These calculated values have been blurred a little, so none is exact

{"compound": "HfO2", "space_group": "P21/c", "system": "Ta migration by the interstitial mechanism, monoclinic, charge +5", "method": "approximate r2SCAN", "kinetic barrier to long-range diffusion (along [1 0 1]) [eV]": 2.23}